{"formula": "C6F3Li2Cl3O7", "sg": "P21", "xc": "ML-r2SCAN+rVV10 shifted to the HSE06 gap", "refractive-index anisotropy at 589 nm": 0.127}
{"formula": "KGaF4", "sg": "P21/m", "xc": "ML-DFT-HSE06", "refractive index (RI)": 1.406}